Estimates from a network trained on simulations for real and hypothetical materials (not calculations)

Mn2Co10Mo5Pt11 (P-1, No. 2) | ML-r2SCAN | plasma frequency: 2.41 eV
Y4GeSe2S (P2/m, No. 10) | ML-r2SCAN | plasma frequency: 4.12 eV
RhSb (P2_13, No. 198), (201) face | ML-r2SCAN | work function: 4.69 eV
non-crystalline Zr0.38Si0.32B0.3O1.85 | ML-r2SCAN+rVV10 (remark: a learned potential made the glass) | Young's modulus: 74 GPa
CdSe(10-10)/La5Si3 interface | ML-r2SCAN | interface energy: -2.02 J/m²
Ca4SeS3 (P-3c1, No. 165) | ML-r2SCAN and r2SCAN+rVV10 | electronic permittivity: 4.69
junction between β-Al0.75In0.5Ga0.75O3 and β-(AlxGa1−x)2O3 (x = 0.75) (substrate: β-Ga2O3(001)) | an ML model of a dielectric-dependent hybrid with spin–orbit coupling (remark: this method failed a lab check) | hole barrier from the first layer into the second: 0.42 eV
Pb(111) deposited on TiO2(110) (rutile structure) | ML-r2SCAN+rVV10 (remark: this method failed a lab check) | work of separation: 0.79 J/m²
YMn6Sn4Ge2 (P6/mmm, No. 191) | ML-r2SCAN | phonon-limited resistivity at 300 K: 42.6 μΩ cm
In2Si2O7 (C2/m), Si vacancy, in the growth that favours it most | ML-r2SCAN with HSE06 band edges (remark: further charges may be stable) | formation energy with Fermi level in mid gap: 7.40 eV
non-crystalline Sn0.38Ti0.36Ta0.26O2.13 | ML-r2SCAN+rVV10 (remark: a learned potential made the glass) | Young's modulus: 112 GPa
Sr4Lu2Al3SbO14 (I4/mmm, No. 139) | ML-HSE06 | estimated band gap: 4.84 eV
YMgScTe6W (C2/m, No. 12) | ML-r2SCAN | plasma frequency: 1.02 eV
Zr3Mo on top of a-HfSiO4 | ML-r2SCAN (remark: a learned potential made the glass) | unrelaxed work of separation: 2.71 J/m²
cubic NaF(100)/tetragonal Nb5Se4(110) interface | ML-r2SCAN+rVV10 (remark: this method failed a lab check) | work of separation: 0.44 J/m²
AgPd on top of a-Al2O3, with 7 O/nm² at the interface | ML-r2SCAN (remark: a learned potential made the glass; this method failed a lab check) | effective work function: 6.31 eV